A fitted model's guesses for known or invented materials (not simulated directly)

| Crystal | Theory | Remark | Result |
|---|---|---|---|
| Al₀.₆₈₇₅Ga₀.₃₁₂₅As₀.₈₇₅Sb₀.₁₂₅/In₀.₄₃₇₅Al₀.₃₁₂₅Ga₀.₂₅P interface grown on GaAs(110) | ML-HSE06 with spin–orbit coupling | this method failed a lab check | valence band offset ΔEv (positive if lower in In₀.₄₃₇₅Al₀.₃₁₂₅Ga₀.₂₅P) 0.6 eV |
| Al₀.₈₇₅Ga₀.₁₂₅As₀.₁₈₇₅Sb₀.₈₁₂₅/CdS interface grown on InP(001) | ML-HSE06 with spin–orbit coupling | this method failed a lab check | valence band offset ΔEv (positive if lower in CdS) 1.8 eV |
| InSb/InP interface grown on GaSb(001) | ML-HSE06 with spin–orbit coupling | this method failed a lab check | valence band offset ΔEv (positive if lower in InP) 1.1 eV |
| In₀.₅Al₀.₃₁₂₅Ga₀.₁₈₇₅As/CdMgSe (18.75% Cd) interface grown on Zn₀.₁₂₅Cd₀.₈₇₅Se(001) | ML-HSE06 with spin–orbit coupling | this method failed a lab check | valence band offset ΔEv (positive if lower in Cd₀.₁₈₇₅Mg₀.₈₁₂₅Se) 1.4 eV |
| In₀.₃₁₂₅Ga₀.₆₈₇₅As₀.₇₅Sb₀.₂₅/AlAsSb (50% Sb) interface grown on In₀.₃₁₂₅Ga₀.₆₈₇₅Sb(110) | ML-HSE06 with spin–orbit coupling | this method failed a lab check | valence band offset ΔEv (positive if lower in AlAs₀.₅Sb₀.₅) 0.3 eV |
| AlGaAs (93.75% Al)/SiSn (46.875% Sn) interface grown on GaAs₀.₈₇₅Sb₀.₁₂₅(001) | ML-HSE06 with spin–orbit coupling | this method failed a lab check | valence band offset ΔEv (positive if lower in Si₀.₅₃₁₂₅Sn₀.₄₆₈₇₅) -1.0 eV |
| MgS/MgS0.9375Se0.0625 on GaAs(001) | ML-HSE06 with spin–orbit coupling | this method failed a lab check | valence band offset ΔEv (positive if lower in MgS₀.₉₃₇₅Se₀.₀₆₂₅) -0.2 eV |
| In₀.₃₁₂₅Al₀.₆₂₅Ga₀.₀₆₂₅P/Zn₀.₈₁₂₅Mg₀.₁₈₇₅S₀.₅Se₀.₅ interface grown on GaAs(001) | ML-HSE06 with spin–orbit coupling | this method failed a lab check | valence band offset ΔEv (positive if lower in Zn₀.₈₁₂₅Mg₀.₁₈₇₅S₀.₅Se₀.₅) 0.6 eV |
| AlGaAs (12.5% Al)/AlGaAs (25% Al) interface grown on InP(001) | ML-HSE06 with spin–orbit coupling | this method failed a lab check | valence band offset ΔEv (positive if lower in Al₀.₂₅Ga₀.₇₅As) 0.1 eV |
| Hg₀.₃₇₅Cd₀.₁₂₅Mg₀.₅Te/HgZnTe (50% Hg) interface grown on CdTe(110) | ML-HSE06 with spin–orbit coupling | this method failed a lab check | valence band offset ΔEv (positive if lower in Hg₀.₅Zn₀.₅Te) -0.4 eV |
| In₀.₅Ga₀.₅As₀.₉₃₇₅Sb₀.₀₆₂₅/Al₀.₀₆₂₅Ga₀.₉₃₇₅As₀.₄₃₇₅Sb₀.₅₆₂₅ interface grown on Zn₀.₀₆₂₅Cd₀.₉₃₇₅S(001) | ML-HSE06 with spin–orbit coupling | this method failed a lab check | valence band offset ΔEv (positive if lower in Al₀.₀₆₂₅Ga₀.₉₃₇₅As₀.₄₃₇₅Sb₀.₅₆₂₅) -0.3 eV |
| In0.1875Ga0.8125As0.1875P0.8125/Si0.03125Ge0.96875 on GaAs(110) | ML-HSE06 with spin–orbit coupling | this method failed a lab check | valence band offset ΔEv (positive if lower in Si₀.₀₃₁₂₅Ge₀.₉₆₈₇₅) -0.9 eV |
| Si0.09375Ge0.90625/In0.1875Al0.5625Ga0.25As on InP(001) | ML-HSE06 with spin–orbit coupling | this method failed a lab check | valence band offset ΔEv (positive if lower in In₀.₁₈₇₅Al₀.₅₆₂₅Ga₀.₂₅As) 0.8 eV |
| In₀.₄₃₇₅Ga₀.₅₆₂₅As₀.₇₅P₀.₂₅/In₀.₃₁₂₅Al₀.₆₈₇₅As₀.₉₃₇₅Sb₀.₀₆₂₅ interface grown on AlAs₀.₂₅Sb₀.₇₅(001) | ML-HSE06 with spin–orbit coupling | this method failed a lab check | valence band offset ΔEv (positive if lower in In₀.₃₁₂₅Al₀.₆₈₇₅As₀.₉₃₇₅Sb₀.₀₆₂₅) 0.2 eV |
| MgSSe (12.5% Se)/CdS interface grown on GaAs(001) | ML-HSE06 with spin–orbit coupling | this method failed a lab check | valence band offset ΔEv (positive if lower in CdS) -0.7 eV |
| In0.5625Al0.4375As0.9375Sb0.0625/Zn0.75Mg0.25Se0.3125Te0.6875 on InP(001) | ML-HSE06 with spin–orbit coupling | this method failed a lab check | valence band offset ΔEv (positive if lower in Zn₀.₇₅Mg₀.₂₅Se₀.₃₁₂₅Te₀.₆₈₇₅) 0.2 eV |
| In₀.₃₇₅Ga₀.₆₂₅As₀.₃₇₅Sb₀.₆₂₅/GaSb interface grown on In₀.₈₇₅Al₀.₁₂₅As(001) | ML-HSE06 with spin–orbit coupling | this method failed a lab check | valence band offset ΔEv (positive if lower in GaSb) -0.2 eV |
| InGaAs (56.25% In)/InAlAs (12.5% In) interface grown on GaAs(110) | ML-HSE06 with spin–orbit coupling | this method failed a lab check | valence band offset ΔEv (positive if lower in In₀.₁₂₅Al₀.₈₇₅As) 0.7 eV |
| InGaAs (81.25% In)/HgMgSe (12.5% Hg) interface grown on GaAs(001) | ML-HSE06 with spin–orbit coupling | this method failed a lab check | valence band offset ΔEv (positive if lower in Hg₀.₁₂₅Mg₀.₈₇₅Se) 1.5 eV |
| HgCdTe (68.75% Hg)/Hg₀.₆₂₅Cd₀.₃₇₅Se₀.₂₅Te₀.₇₅ interface grown on CdTe(110) | ML-HSE06 with spin–orbit coupling | this method failed a lab check | valence band offset ΔEv (positive if lower in Hg₀.₆₂₅Cd₀.₃₇₅Se₀.₂₅Te₀.₇₅) 0.1 eV |
| Ge/SiGe (87.5% Ge) interface grown on Si(001) | ML-HSE06 with spin–orbit coupling | this method failed a lab check | valence band offset ΔEv (positive if lower in Si₀.₁₂₅Ge₀.₈₇₅) 0.1 eV |
| InAlAs (37.5% In)/InGaAs (93.75% In) interface grown on GaAs(001) | ML-HSE06 with spin–orbit coupling | this method failed a lab check | valence band offset ΔEv (positive if lower in In₀.₉₃₇₅Ga₀.₀₆₂₅As) -0.5 eV |
| In₀.₁₂₅Al₀.₃₇₅Ga₀.₅As₀.₁₂₅Sb₀.₈₇₅/Al₀.₅Ga₀.₅As₀.₄₃₇₅Sb₀.₅₆₂₅ interface grown on In₀.₁₂₅Al₀.₈₇₅Sb(001) | ML-HSE06 with spin–orbit coupling | this method failed a lab check | valence band offset ΔEv (positive if lower in Al₀.₅Ga₀.₅As₀.₄₃₇₅Sb₀.₅₆₂₅) 0.1 eV |
| GeSn (3.125% Sn)/Hg₀.₁₂₅Cd₀.₃₁₂₅Mg₀.₅₆₂₅S interface grown on Si₀.₅Ge₀.₅(001) | ML-HSE06 with spin–orbit coupling | this method failed a lab check | valence band offset ΔEv (positive if lower in Hg₀.₁₂₅Cd₀.₃₁₂₅Mg₀.₅₆₂₅S) 2.3 eV |